Estimates for ideal, clean interfaces

When orthorhombic SiSe2 (010) with a cubic BaSnO3 (110) overlayer is calculated with estimated r²SCAN+rVV10, the work of separation W_sep is 0.35 J m⁻².
When cubic Li3Sb (110) with a cubic Laves phase NdPt2 (110) overlayer is calculated with estimated r²SCAN+rVV10 (remark: this method failed a lab check: work of separation), the work of separation W_sep is 1.86 J m⁻².